Machine-learning estimates, not calculations

ML-predicted HSE06 gives the Hf-on-W substitution immediately neighbouring the V_S defect in bulk 2H-WS2 a defect-pair binding energy for Hf_W(-1) + v_S(0) → Hf_W–v_S(-1) of 0.42 eV.

estimated HSE06 gives Mo on Ga's site next to interstitial Na in beta-Ga2O3 a binding energy of the complex formed via Mo_Ga(0) + Na_i(+1) → Mo_Ga–Na_i(+1) of 0.09 eV.

surrogate HSE06 gives Zr_Si bound to a nearest-neighbour Si vacancy in charge state -1 in silicon a diffusion barrier of 2.36 eV.

ML-estimated HSE06 gives B on Y's site next to Li on Y's site in cubic Y2O3 [Ia-3] (remark: shallow levels aren't counted) a 0/-1 thermodynamic level (from VBM) of 1.62 eV.

ML-estimated HSE06 predicts that substitutional Ca on the Be sublattice next to a F interstitial in wurtzite BeO (remark: shallow levels aren't counted) has a (-1/-3) level measured from the valence band maximum of 8.58 eV.

surrogate HSE06 gives N on O's site next to Sb on Zr's site in baddeleyite (ZrO2) a binding energy for N_O(-1) + Sb_Zr(+1) → N_O–Sb_Zr(0) of 0.76 eV.

estimated HSE06 gives a single Na atom replacing Hf adjacent to an empty O lattice site in monoclinic HfO2 a binding energy (positive if they attract) (Na_Hf(0) + v_O(+2) → Na_Hf–v_O(+2)) of 1.06 eV.

surrogate HSE06 predicts that the nearest-neighbour configuration of the Br-on-N substitution and Cd on the Ga sublattice in wurtzite GaN has a complex binding energy with E_F at the valence band's top of 0.8 eV.